Task: estimate the ML-DFT (r2SCAN) result for trigonal WTl₄TeO₁₂ (02-21) in P321, No. 150 (from the bulk band edges).
Answer: ionization potential 7.41 eV

Q: What does ML-DFT (r2SCAN) give for a-SiO₂/(Ga,Al)O_x/a-HfO₂ (Ga:Al = 75:25 in the interlayer) (remark: a learned potential made the glass; this method failed a lab check; the HfO2 is largely crystalline)?
A: The threshold shift is 0.151 V.

Q: What does ML-r²SCAN+rVV10 give for cubic Zr₂SiSnHg₂Te₂ in I-43m, No. 217?
A: The formation energy is -0.43 eV per atom.

Task: estimate the ML-r²SCAN+rVV10 result for amorphous Si79P14Fe7 oxynitride with 20% N (remark: a learned potential made the glass).
Answer: formation energy -2.41 eV/atom

Task: estimate the ML-r²SCAN+D3 result for amorphous Ge₀.₃₇As₀.₃₃Te₀.₁₃Se₀.₁₇ (remark: a learned potential made the glass).
Answer: estimated gap without tail states 1.18 eV

Q: What does ML-r²SCAN+rVV10 give for a V_Ba× center in orthorhombic Ag₃Ba₂KTe₆ in Pmmn, No. 59 (Ba-rich)?
A: The formation energy is 5.73 eV.

Q: What does ML-DFT (r2SCAN) give for TaNbSiHg in P-3m1?
A: The formation energy is -0.26 eV per atom.

Q: What does ML-r²SCAN with HSE06 band edges give for Sc5Sn3 on InAlAs2(110) (remark: this method failed a lab check)?
A: The electron barrier is 0.32 eV.

Q: What does ML-DFT (r2SCAN) give for rhombohedral W₅Zr₄MgHf₂C₁₀ in R3m, No. 160?
A: The shear modulus is 168 GPa.

Q: What does ML-r²SCAN+rVV10 give for Y(0001) on V2C(111) (ζ-Fe2N structure) (remark: this method failed a lab check)?
A: The work of separation is 3.19 J/m².

Q: What does ML-r²SCAN+rVV10 give for amorphous Bi₀.₇₆Ta₀.₁₃Hf₀.₁₁O₁.₆₈₅ (remark: a learned potential made the glass)?
A: The Young's modulus is 55 GPa.

Q: What does ML-DFT (r2SCAN) give for orthorhombic FeWTa₁₄ in Pnna, No. 52?
A: The resistivity at 300 K is 31.9 μΩ cm.